Machine-learning estimates, not calculations

[ML-predicted r²SCAN] SiC (F-43m), Ru migration by the interstitial mechanism, 3C, charge 0: migration barrier = 2.27 eV